| formula | space group | theory | Eg (r2SCAN+SOC) [eV] |
|---|---|---|---|
| monoclinic KRbTeH6Cl2O6 | P2_1/c | ML-r2SCAN with spin–orbit coupling | 4.26 |